Estimated by a model fitted to DFT

We ran surrogate r2SCAN on V_Zn-mediated Fe_Zn diffusion in zincblende ZnTe (q = -2) and found that its migration barrier is 1.29 eV. When migration of the vanadium interstitial in monoclinic HfO₂ (q = +3) is calculated with ML-r2SCAN, the migration barrier is 2.6 eV. We ran ML-estimated r2SCAN on V_O-mediated Se_O diffusion in tetragonal ZrO₂ (q = 0) and found that its migration barrier is 2.97 eV. When V_Ti-mediated Cu_Ti diffusion in anatase TiO₂ (q = -6) is calculated with ML-estimated r2SCAN, the migration barrier is 2.02 eV. We ran ML-predicted HSE06 on migration of the B interstitial in β-Ga₂O₃ (q = -1) and found that its migration barrier is 1.68 eV. When V_C-mediated Nb_C diffusion in 4H-SiC (q = +1) is calculated with ML-estimated HSE06, the migration barrier is 5.73 eV. When migration of the Y interstitial in ordered zincblende Si₀.₅Ge₀.₅ (q = +3) is calculated with ML-predicted r2SCAN, the migration barrier is 1.57 eV. We ran ML-predicted HSE06 on Na migration by the vacancy mechanism in YOF in R-3m (rhombohedral, on Y's site, paired with a vacancy of Y, charge -5) and found that its migration barrier is 2.63 eV.